Estimates, from a fitted model

# ML-estimated H_V [GPa]
CoNbPb: 5.4
TaNbMoPdW: 6.1
HoN$_{12}$: 1.69
In$_{4}$Au (Aea2): 0.91
Gd$_{2.95}$Nd$_{0.05}$Sc$_{1.994}$Cr$_{0.006}$Ga$_{3}$O$_{12}$: 11.5
Ti$_{0.09}$Nb$_{0.91}$C: 29.3
InCoMnNb: 6.4
Cr$_{2}$Cu$_{3}$AsN$_{5}$: 8.4
GdDyMoW: 2.53
SbAgN$_{2}$: 5.4
La$_{0.76}$Nd$_{0.24}$Sn$_{3}$: 1.19
Fe0.6Ni0.4As: 6.3
Pb$_{0.25}$Sn$_{0.75}$Cl$_{2}$: 0.51
Ho2ErB28: 28.6
CdAlBiTe (R3m): 1.59
Nb$_{0.8}$Ti$_{0.2}$ (Im$\bar{3}$m): 1.87
Co$_{4}$Fe$_{2}$P$_{2}$S$_{16}$Zn$_{3}$: 3.65
YTiNb: 2.08
AlCu$_{2}$BS$_{4}$: 6.5
Al$_{12}$Se: 2.79
Nb$_{2}$CuN: 7.7
BaTb$_{2}$O$_{4}$: 7.1
Os$_{0.33}$Ni$_{0.67}$As: 6.0
CaPRh: 5.9